Properties predicted by machine learning (not simulated directly)

Calculations on Mg2Zn3Mo5RhO12 (C2/m) with ML-r2SCAN+U yield a volume magnetization μ0M of 0.00 T.
With ML-r2SCAN+D4, we obtain for CeY2F12 (P-1) a volume magnetization μ0M of 0.06 T.